Estimates, from a fitted model

The ML-estimated rigidity modulus exhibited by Li6O(SeO4)2 is 27.4 GPa.